1. CrKRb2F6 [I4/m, no. 87]: ML-r²SCAN+U separation of the two highest valence bands in the VBM spin channel 0.000 eV
2. CsLaMnI6 [P312]: ML-r²SCAN+U+rVV10 separation of the two highest valence bands in the VBM spin channel 0.008 eV
3. Co2Mn3LiP2O11 [R3m, no. 160]: ML-r²SCAN+U separation of the two highest valence bands in the VBM spin channel 0.044 eV
4. Li3GdB2Se6 [P21/c, no. 14]: ML-r²SCAN separation of the two highest valence bands in the VBM spin channel 0.046 eV
5. FeTlRb2F6 [Fm-3m, no. 225]: ML-r²SCAN+U separation of the two highest valence bands in the VBM spin channel 0.752 eV
6. C10H9CuN3O6GeV [P-1]: ML-r²SCAN+rVV10 separation of the two highest valence bands in the VBM spin channel 0.055 eV
7. VCs3S4 [Pnma, no. 62]: ML-r²SCAN+rVV10 separation of the two highest valence bands in the VBM spin channel 0.000 eV
8. Zr2Ce2S7 [Fd-3m, no. 227]: ML-r²SCAN+U separation of the two highest valence bands in the VBM spin channel 0.000 eV
9. MoLa2SrO6 [Ama2, no. 40]: ML-r²SCAN+U separation of the two highest valence bands in the VBM spin channel 0.011 eV
10. LiFeScF6 [P42nm]: ML-r²SCAN+U separation of the two highest valence bands in the VBM spin channel 0.000 eV
11. Mo2O2Te3Se4Cl8 [Cc, no. 9]: ML-r²SCAN+U+rVV10 separation of the two highest valence bands in the VBM spin channel 0.008 eV
12. TaVBaO6 [C2, no. 5]: ML-r²SCAN+U separation of the two highest valence bands in the VBM spin channel 0.141 eV
13. CaMn2Sc2P4O16 [P1, no. 1]: ML-r²SCAN+U separation of the two highest valence bands in the VBM spin channel 0.098 eV
14. V2F7 [C2/c]: ML-r²SCAN+U separation of the two highest valence bands in the VBM spin channel 0.007 eV
15. Rb2NaCrF6 [Fm-3m]: ML-r²SCAN+U separation of the two highest valence bands in the VBM spin channel 0.000 eV
16. LiFePaO5H [P-1, no. 2]: ML-r²SCAN+U separation of the two highest valence bands in the VBM spin channel 0.147 eV